| Formula | Space group | Case | Functional | Result |
|---|---|---|---|---|
| Zn4CuAg3Rh2 intermetallic | R-3m, no. 166 | - | ML-r2SCAN | 11 component of the elastic stiffness tensor in Voigt notation 214 GPa |
| Bi2Cu9CoHf4B2 | Pm-3m, no. 221 | - | ML-HSE06 | predicted Eg (with SOC) 0.00 eV |
| CaRh2Al9 intermetallic | P6/mmm, no. 191 | - | ML-r2SCAN | optical dielectric constant (real part, 633 nm) 11.7 |
| C26H36Hg2N2S6 | P-1, no. 2 | - | ML-r2SCAN + spin-orbit coupling | r2SCAN gap with SOC 2.78 eV |
| W5Ir4 intermetallic | I4/m, no. 87 | - | ML-r2SCAN | V/N 15.0 A^3/atom |
| Mo3Co2LaAsN3 | I4/mmm, no. 139 | - | ML-r2SCAN | modulus of hydrostatic compression 184 GPa |
| Ni2Mg(PO4)2 | P1 | at 300 K | ML-r2SCAN | phononic part of the thermal conductivity 6.0 W/(m·K) |
| Zr2Rh2Pt | I4/mmm | - | ML-r2SCAN | energy of formation including the spin-orbit interaction -0.91 eV/atom |
| PbCuSe2O6 | C2/c, no. 15 | evaluated at temperature T = 300 K | ML-r2SCAN | percentage contribution of four-phonon processes to the scattering of heat-carrying phonons 16.8 |
| AgCuZn2 | Fm-3m | - | ML-r2SCAN | energy of the lowest plasmon mode 7.9 eV |
| Au9MgSn2 intermetallic | P4/mmm, no. 123 | - | ML-r2SCAN | reflectance (λ = 550 nm) 69.6 % |
| Y3Rh7Si4 | C2/m | - | ML-r2SCAN | minimum plasma frequency 2.08 eV |